Estimates, from a fitted model

Columns: ML-estimated optical dielectric constant; ML-estimated compression modulus [GPa]
NdSrAsO: 7.3 72
Sr2Mg2Fe12O22: 4.83 150
Sm2ZnSe4: 6.7 58
K3Ge2Br11: 3.48 13
Y4C3: 12.4 90
La1.25Er0.75MgO4: 4.11 140
AgPt2Se3: 15.7 80
Pb0.31Sn0.69Te [Fm-3m]: 43.4 40
CaCsI3: 3.30 13
Ge2Sb2SeS4: 11.3 32
DyFe3(AlO3)4 [R32]: 4.46 220
TlCoF3: 3.08 77
GaI: 7.6 20
K4Mn3ZnF12: 2.06 68
Ca6In6Mo9S29: 7.5 54
P0.3As1.7Se3: 9.1 19
Al0.53In0.47N: 4.99 170
TbLaO3: 4.22 140
Al(BiO2)3: 5.4 77
Hf2P2Se9: 7.3 23
La2CrCoS6: 9.6 78
SbF5: 2.03 14
LiGe1.92C0.08N3 [Cmc21]: 4.42 130
EuBr0.15Cl2.85: 3.71 34